Estimates from a network trained on simulations for possibly hypothetical materials (not simulated directly):

crystal & symmetry & system & method & remark & result \\
\hline
Nd$_4$BSe$_3$ & I4/mmm, tetragonal & - & ML-r2SCAN+rVV10 & - & rigidity modulus 48.3 GPa \\
Ba$_3$SnS$_4$ & Pm$\bar{3}$m, cubic & missing Ba atom, at the defect's most favorable μ limit & ML-r2SCAN+rVV10 with HSE06 band edges & further charges may be stable & defect formation energy E^f for a mid-gap Fermi level 0.16 eV \\
Cs2Ga5Si3Sb4P3 & Pmmn & - & ML-DFT-r2SCAN & - & total (electronic + ionic) dielectric constant 13.1 \\
(111)-oriented Zn$_7$Cu$_9$Ni$_{17}$Ge surface & I4/mmm, tetragonal & - & an ML model of the study of adsorption in HSE06+D4 (starting from r2SCAN+rVV10's structures) & - & sulfur adsorption energy E$_{ads}$ at the HSE06-D4 level -2.22 eV \\
amorphous Ge33Sb23Se24Te20 & - & - & ML-r2SCAN with HSE06's shift & a learned potential made the glass; this method failed a lab check & predicted Tauc bandgap E$_g$ 0.51 eV \\
a-Sn$_9$In$_8$Si$_{31}$Se$_{52}$ (at.%) & - & - & ML-DFT-r2SCAN & a learned potential made the glass & low-frequency dielectric constant 12.3 \\
Sc$_5$Cr$_2$SnAsC$_4$ & P$\bar{6}$m2, hexagonal & - & ML-DFT-r2SCAN & - & intraband plasma frequency 2.79 eV \\
titanium nitride in contact with a-HfO$_2$ & - & - & ML-DFT-r2SCAN & a learned potential made the glass; this method failed a lab check & effective metal work function 3.62 eV \\